Machine-learning estimates, not calculations

According to ML-HSE06 hybrid DFT, migration of the I interstitial in Si₂N₂O (space group Cmc2₁, orthorhombic) (orthorhombic, q = +3) has a migration barrier of 1.3 eV. According to estimated HSE06 hybrid DFT, migration of the As interstitial in HfO₂ (space group P2₁/c, monoclinic) (monoclinic, q = +1) has a migration barrier of 2.61 eV.